Estimates, from a fitted model

Columns: ML-estimated characteristic Debye temperature [kelvins]; ML-estimated mean atomic volume [Å³]
LaBiSTeO, 200 25.1
W6Os6C, 370 14.02
Ce0.5Gd0.5, 140 33.5
YIrGe3, 290 18.66
KHg0.01Zn0.99F3, 430 13.36
CeGeMo, 240 21.3
Ag2CaBr4, 150 27.5
VNiP, 500 11.75